Estimated by a model fitted to DFT

[surrogate HSE06] zinc-blende GaAs in F-43m, Ca_Ga-C_i complex: pair binding energy for a Fermi level at the valence band's top = 1.11 eV
[ML-estimated HSE06] zircon, ZrSiO4, Sn_Zr-Y_Zr pair: pair binding energy at total charge -3 = -0.49 eV
[surrogate HSE06] zinc-blende InP, vacancy left by a missing In atom with one Ga atom in place of a host P atom as its nearest neighbour: binding energy for Ga_P(+2) + v_In(0) → Ga_P–v_In(+2) = 3.56 eV
[ML-HSE06] GaN in P63mc, migration of interstitial silver, wurtzite, charge +2: hopping barrier for long-range diffusion = 0.88 eV
[estimated HSE06] rock-salt MgO, Zr at a site normally held by Mg next to Li at a site normally held by Mg: complex binding energy, Li_Mg(-1) + Zr_Mg(0) → Li_Mg–Zr_Mg(-1) = 0.17 eV
[ML-estimated HSE06] wurtzite AlN in P63mc, Mo in place of one Al atom next to a missing Al atom: binding energy of the neutral pair = 3.89 eV
[ML-HSE06] A-type La2O3, single Cl interstitial next to the C_O substitutional defect: binding energy (positive if they attract) (C_O(+4) + Cl_i(-1) → C_O–Cl_i(+3)) = 2.02 eV
[ML-estimated r²SCAN] HfSiO4 in No. 141, vanadium interstitial migration, zircon-type, q = +1: migration barrier = 0.75 eV